ML-r²SCAN+rVV10 predicts that amorphous Ta62Co38 oxide (remark: a learned potential made the glass) has a mass per unit volume of 7.18 g/cm3.